Rough figures, taken from calculations and perturbed at random.

The (0/-1) level relative to the valence band maximum that approximate DFT-HSE06 assigns to As on B's site next to interstitial H in cubic BAs (F-43m) is 1.53 eV.
Applied to S_{O}-Zr_{Ga} in beta-Ga2O3 (#12) (remark: S_O–Zr_Ga(+5) may not be converged; the host may rearrange around S_O–Zr_Ga(+5)), approximate DFT-HSE06 gives the (+5/+3) level relative to the valence band maximum as about 1.49 eV.
For reference, the approximate DFT-r2SCAN (0/-1) level relative to the valence band maximum for a vacancy of Ge next to interstitial O in diamond-cubic Ge (Fd-3m) is -0.19 eV.
The table lists the approximate DFT-HSE06 (+1/0) level relative to the valence band maximum for As on Si's site next to a vacancy of C in 4H-SiC (P63mc) as about 1.8 eV.
The entry for P_{Ge}-V_{Ge} in hexagonal GeO2 (remark: the host may rearrange around P_Ge–v_Ge(+1); the host may rearrange around P_Ge–v_Ge(0); P_Ge–v_Ge can rearrange into a lower defect) records the approximate PBE0 (+1/0) level relative to the valence band maximum as about 3.14 eV.
Approximate PBE0 puts the (-1/-2) level relative to the valence band maximum for La on Al's site next to Y on Al's site in α-Al2O3 (R-3c) (remark: some electrons of La_Al–Y_Al(-2) may be the host's own) at 8.49 eV.
System: As_{N}-C_{N} in wurtzite GaN; functional: approximate DFT-HSE06; (0/-1) level relative to the valence band maximum: about 1.23 eV.
The approximate DFT-HSE06 prediction for the (0/-1) level relative to the valence band maximum of La_{Hf}-W_{Hf} in hafnium zirconium oxide (HfZrO4) (#7, long-range-ordered alloy) is 3.98 eV.
According to approximate DFT-r2SCAN, the (0/-1) level relative to the valence band maximum for Be on Ga's site next to Mn on Ga's site in wurtzite GaN (P63mc) equals about 1.1 eV.
This section concerns Cl on O's site next to interstitial O in monoclinic ZrO2 (P21/c), whose (-1/-2) level relative to the valence band maximum in approximate DFT-r2SCAN is about 4.50 eV.
Turning to Mg_{Si}-H_{i} in low quartz (SiO2), the approximate DFT-r2SCAN (0/-1) level relative to the valence band maximum amounts to about 1.41 eV.
